Machine-learning estimates, not calculations

Formula, Space group, Case, Theory, Remark, Result
wurtzite BeO, No. 186, complex of an O-site vacancy and Sc on the Be site (VO–ScBe), ML-estimated DFT-HSE06, shallow levels aren't counted, transition level above valence band (+3/+2) 2.71 eV
2H-WS2, P63/mmc, Si on S's site next to Si on W's site, ML-DFT-HSE06, -, binding energy (positive if they attract) (between neutral defects) 0.93 eV
β-Si3N4, -, complex of Ta on the Si site and B on the Si site (TaSi–BSi), estimated DFT-HSE06, shallow levels aren't counted, transition level above valence band (+1/0) 0.23 eV
HfSiO4, No. 141, complex of an interstitial H atom and La on the Hf site (H_{i}–La_{Hf}), estimated DFT-HSE06, -, binding energy (positive if they attract) (between neutral defects) 6.1 eV
rutile GeO2, P42/mnm, O on Ge's site next to interstitial K, estimated DFT-HSE06, -, binding energy (positive if they attract) (Fermi level at the valence band's top) 0.21 eV
zinc-blende ZnSe, F-43m, Cl on Se's site next to interstitial Na, ML-estimated DFT-HSE06, shallow levels aren't counted, transition level above valence band (+2/0) 2.27 eV
ordered zinc blende SiGe, No. 216, "Ni diffusing interstitially, neutral", ML-estimated DFT-HSE06, -, migration barrier 0.46 eV
4H-SiC, P63mc, interstitial Cl next to interstitial O, ML-estimated DFT-HSE06, -, binding energy (positive if they attract) (Cl_i(+1) + O_i(0) → Cl_i–O_i(+1)) 1.21 eV
rutile TiO2, P42/mnm, B on Ti's site next to a vacancy of O, ML-DFT-HSE06, -, binding energy (positive if they attract) (Fermi level at the host's own trapped hole's level) 0.59 eV
rutile SnO2, P42/mnm, In on Sn's site next to La on Sn's site, ML-estimated DFT-HSE06, shallow levels aren't counted, transition level above valence band (-1/-2) 1.47 eV
monoclinic HfO2, -, complex of an interstitial Li atom and Y on the Hf site (Li_{i}–Y_{Hf}), surrogate DFT-HSE06, -, binding energy (positive if they attract) (Y_Hf(0) + Li_i(+1) → Y_Hf–Li_i(+1)) 0.13 eV
fluorite CaF2, -, complex of an interstitial vanadium atom and As on the F site, ML-DFT-HSE06, -, binding energy (positive if they attract) (As_F(-1) + vanadium_i(+2) → As_F–vanadium_i(+1)) 2.33 eV
ZnO, -, complex of Re on the Zn site and Al on the Zn site (ReZn–AlZn), surrogate DFT-HSE06, -, binding energy (positive if they attract) (Al_Zn(+1) + Re_Zn(+1) → Al_Zn–Re_Zn(+2)) -0.5 eV
Si, -, complex of an interstitial Cr atom and an interstitial Cr atom (Cr_{i}–Cr_{i}), ML-predicted DFT-HSE06, shallow levels aren't counted, transition level above valence band (+2/+1) 0.51 eV
tetragonal ZrO2, No. 137, "Au diffusing interstitially, +3 charge state", ML-estimated DFT-r2SCAN, -, migration barrier 2.3 eV
α-quartz SiO2, No. 154, "H diffusing interstitially, +1 charge state", ML-predicted DFT-r2SCAN, -, migration barrier 0.49 eV